Machine-learning estimates, not calculations

1. cubic Co2FeAl (110) on orthorhombic Sc2Se3 (001): estimated r2SCAN+rVV10 (remark: this method failed a lab check: work of separation) work of separation 1.44 J/m²
2. C2/m TiO(201) on Pnnm InS(010): estimated r2SCAN+rVV10 (remark: this method failed a lab check: work of separation) work of separation 2.4 J/m²
3. tetragonal PdHg (101) on cubic Al (100): estimated r2SCAN+rVV10 work of separation 2.53 J/m²
4. Pnnm RuP2(010) on I4/mmm Ca2ZnN2(001): estimated r2SCAN+rVV10 work of separation 0.84 J/m²
5. rhombohedral CuInO2 (01-12) on cubic CaTe (100): estimated r2SCAN+rVV10 work of separation 0.78 J/m²
6. Pnma Ni2Si(001) on I4/mcm CoSn2(101): estimated r2SCAN+rVV10 work of separation 2.54 J/m²
7. tetragonal Cu2ZnSiTe4 (001) on triclinic Nb2Se9 (001): estimated r2SCAN+rVV10 work of separation 0.58 J/m²
8. tetragonal W5Si3 (100) on cubic PaN (100): estimated r2SCAN+rVV10 work of separation 2.93 J/m²
9. orthorhombic BaZnF4 (110) on tetragonal MnF2 (101): estimated r2SCAN+rVV10 work of separation 0.75 J/m²
10. cubic NdMg2 (111) on monoclinic MnPS3 (001): estimated r2SCAN+rVV10 (remark: this method failed a lab check: work of separation) work of separation 1.67 J/m²
11. C2/m Hf2Te(001) on P-3m1 ZrS2(0001): estimated r2SCAN+rVV10 (remark: this method failed a lab check: work of separation) work of separation 0.81 J/m²
12. cubic NbRh3 (111) on TiO2 (101) [P42/mnm]: estimated r2SCAN+rVV10 (remark: this method failed a lab check: work of separation) work of separation 2.23 J/m²
13. I4/mcm Ta2Si(112) on Pbcn V2C(010): estimated r2SCAN+rVV10 work of separation 5.55 J/m²
14. rhombohedral Zr3O (0001) on hexagonal Mn5Ge3 (10-10): estimated r2SCAN+rVV10 work of separation 3.4 J/m²
15. tetragonal Cu2ZnSiTe4 (001) on tetragonal AgGaSe2 (101): estimated r2SCAN+rVV10 work of separation 0.47 J/m²
16. Zr (0001) on Y-terminated YB2 (11−21) (aluminium diboride type): estimated r2SCAN+rVV10 (remark: this method has passed no lab check, and failed one on pairs that react) work of separation 2.49 J/m²
17. Pnma LaInO3(110) on Pnma LaBO3(011): estimated r2SCAN+rVV10 work of separation 1.45 J/m²
18. tetragonal Sr2ZnN2 (001) on trigonal Mg3Sb2 (0001): estimated r2SCAN+rVV10 work of separation 1.45 J/m²
19. cubic LaBi (100) on cubic ScAuSn (100): estimated r2SCAN+rVV10 (remark: this method failed a lab check: work of separation) work of separation 1.76 J/m²
20. tetragonal SrGa4 (112) on cubic ScSe (100): estimated r2SCAN+rVV10 work of separation 0.92 J/m²
21. cubic ScPt (110) on cubic GaP (110): estimated r2SCAN+rVV10 (remark: this method failed a lab check: work of separation) work of separation 1.75 J/m²
22. cubic Nb3Sn (111) on trigonal La2O3 (0001): estimated r2SCAN+rVV10 (remark: this method failed a lab check: work of separation) work of separation 1.84 J/m²
23. P63mc Ru7B3(10-10) on I4/m Nb5Te4(110): estimated r2SCAN+rVV10 work of separation 2.4 J/m²
24. hexagonal Mn5Ge3 (10-10) on rhombohedral RbTmS2 (10-14): estimated r2SCAN+rVV10 (remark: this method failed a lab check: work of separation) work of separation 0.98 J/m²